| compound | method | remark | electron Schottky barrier [eV] |
|---|---|---|---|
| Fm-3m TiC(100) on Cmcm DyCl3(010), fit 2 | ML-r2SCAN+rVV10 with HSE06 band edges | this method failed a lab check; 4f levels left out | 0.58 |
| TiC(100) contact to AlGaN₂(100) [wurtzite (11-20)] | ML-r2SCAN+rVV10 with HSE06 band edges | this method failed a lab check | 2.04 |
| Ti₄O₅(001) contact to Na₂Te(110), fit 2 | ML-r2SCAN+rVV10 with HSE06 band edges | this method failed a lab check | 0.36 |
| LaS(100) contact to RbNdS₂(0001) | ML-r2SCAN+rVV10 with HSE06 band edges | this method failed a lab check; 4f levels left out | 2.13 |
| Ti₂AlC(0001) contact to MnF₂(110) | ML-r2SCAN+rVV10 with HSE06 band edges | this method failed a lab check | 1.98 |
| Ti(0001) contact to Sb₂AsS₂(201̄) | ML-r2SCAN+rVV10 with HSE06 band edges | this method failed a lab check | 0.35 |
| Bi(0001) contact to Sb₂Te₃(0001) | ML-r2SCAN+rVV10 with HSE06 band edges | this method failed a lab check | -0.31 |
| tetragonal YSi₂(001) contact to SrO(100) | ML-r2SCAN+rVV10 with HSE06 band edges | this method failed a lab check | 1.38 |
| CoB(001) contact to CaGe₂O₅(100) | ML-r2SCAN+rVV10 with HSE06 band edges | this method failed a lab check | 0.99 |
| LaCd(100) contact to CaS(100) | ML-r2SCAN+rVV10 with HSE06 band edges | this method failed a lab check | 0.27 |
| YZn(111) contact to GeSe(100) | ML-r2SCAN+rVV10 with HSE06 band edges | this method failed a lab check | 0.33 |
| NbSe₂(0001) contact to SrO(100) | ML-r2SCAN+rVV10 with HSE06 band edges | this method failed a lab check | 3.90 |
| LuRh₂(110) contact to Bi₂TeO₆(010) | ML-r2SCAN+rVV10 with HSE06 band edges | this method failed a lab check | 0.25 |
| VN(100) contact to Ba₅Nb₄O₁₅(0001) | ML-r2SCAN+rVV10 with HSE06 band edges | this method failed a lab check | 0.36 |
| Pt(110) contact to HfSe₃(001) | ML-r2SCAN+rVV10 with HSE06 band edges | this method failed a lab check | 0.14 |
| CuTe(001) contact to cubic C(110), fit 4 | ML-r2SCAN+rVV10 with HSE06 band edges | this method failed a lab check | 3.66 |
| Al(100) contact to CuBS₂(103) | ML-r2SCAN+rVV10 with HSE06 band edges | this method failed a lab check | 1.32 |
| NdB₆(111) contact to ZnSnF₆(011̄2) | ML-r2SCAN+rVV10 with HSE06 band edges | this method failed a lab check; 4f levels left out | 0.24 |
| PtTe(0001) contact to TeO₃(112̄0), fit 2 | ML-r2SCAN+rVV10 with HSE06 band edges | this method failed a lab check | -0.17 |
| ZrSi(010) contact to Te₂SO₇(110) | ML-r2SCAN+rVV10 with HSE06 band edges | this method failed a lab check | 2.23 |
| YMg(100) contact to LaOF(001), fit 3 | ML-r2SCAN+rVV10 with HSE06 band edges | this method failed a lab check | 1.85 |
| LiGa(110) contact to Na₂Te(110) | ML-r2SCAN+rVV10 with HSE06 band edges | this method failed a lab check | 0.57 |
| Immm V3B4(110) on R-3m CaUO4(01-12) | ML-r2SCAN+rVV10 with HSE06 band edges | this method failed a lab check | 0.58 |
| P6/mmm TaB2(0001) on Pnma Sr2Si(001) | ML-r2SCAN+rVV10 with HSE06 band edges | this method failed a lab check | 0.44 |
| TaN(101̄0) [P6̄m2] contact to Cu₂HgGeS₄(103) | ML-r2SCAN+rVV10 with HSE06 band edges | this method failed a lab check | 0.45 |
| P63/mmc Ti(10-11) on R3m Sb2TeSe2(0001) | ML-r2SCAN+rVV10 with HSE06 band edges | this method failed a lab check | -0.07 |
| BaNbO₃(110) contact to InGaP₂(100) [zincblende (110)] | ML-r2SCAN+rVV10 with HSE06 band edges | this method failed a lab check | 0.72 |
| CuSe₂(010) contact to MgNb₂O₆(010) | ML-r2SCAN+rVV10 with HSE06 band edges | this method failed a lab check | 2.27 |
| hexagonal C(0001) contact to rhombohedral GeTe(112̄0) | ML-r2SCAN+rVV10 with HSE06 band edges | this method failed a lab check | 0.49 |
| YbHg(100) contact to Cu₂GeSe₃(010) | ML-r2SCAN+rVV10 with HSE06 band edges | this method failed a lab check | -0.19 |
| Immm Ti3B4(001) on Pnma SrY2O4(001) | ML-r2SCAN+rVV10 with HSE06 band edges | this method failed a lab check | 0.80 |
| ScGe(111) contact to cubic GaN(110) | ML-r2SCAN+rVV10 with HSE06 band edges | this method failed a lab check | 0.80 |